Estimates from a network trained on simulations for real and hypothetical materials (not calculations)

- Ti₂Ga₃ contact to c-BN(110): ML-r²SCAN with HSE06 band edges (remark: this method failed a lab check) electron injection barrier 3.08 eV
- NiSi contact to O-terminated diamond(110): ML-r²SCAN with HSE06 band edges (remark: this method failed a lab check) electron injection barrier 3.50 eV